ML-HSE06 hybrid DFT gives KLaRhTaO6 (space group P4mm) an E_f of -2.48 eV atom⁻¹.
ML-r2SCAN meta-GGA predicts that Pd₁₁SrGe (space group No. 12) has a predicted E_gap of 0.00 eV.
ML-r2SCAN+rVV10 with HSE06 band edges predicts that the NdB₃O₆ (101̄)/monoclinic ZrO₂ (111̄) interface (remark: 4f levels left out) has a valence band lineup (NdB₃O₆ measured from ZrO₂) of -0.12 eV.
ML-r2SCAN+rVV10 predicts that XeF₄ (102̄)/MnTe (112̄0) (remark: this method failed a lab check) has an ideal work of separation of 2.71 J/m².
ML-HSEsol predicts that Mg8Ni8OTe8S7 (space group Cm) has a predicted E_gap of 0.65 eV.
ML-r2SCAN meta-GGA predicts that La2Si2O7 (space group Pnma) has a valence-band hole effective mass of 4.1 mₑ.
ML-r2SCAN+rVV10 gives ZrAg₂S₃(100) (space group No. 12) (from the bulk band edges) an ionization potential (IP) of 5.45 eV.
ML-r2SCAN meta-GGA gives ErZr5VRu3 (space group Fmmm) an E_f of -0.39 eV atom⁻¹.
ML-HSE06 hybrid DFT predicts that MgRb₂H₂F₂ (space group No. 139) has a predicted E_gap of 4.94 eV.
ML-r2SCAN with HSE06 band edges predicts that a Bi-on-W antisite in W₅Bi₁₄O₃₆ (space group No. 5) (in the growth regime where the defect forms most readily) (remark: further charges may be stable) has a ΔHf (EF = E_VBM + Eg/2) of 0.93 eV.
ML-r2SCAN+rVV10 predicts that I41/amd HfSiO4(101) on Fm-3m Cu(110), fit 2 (remark: this method failed a lab check) has an ideal work of separation of 1.52 J/m².
ML-r2SCAN+rVV10 with HSE06 band edges predicts that the SiO₂ (001) [I4̄2d]/InGaAs₂ (100) [zincblende (110)] interface has a valence band lineup (SiO₂ measured from InGaAs₂) of -4.16 eV.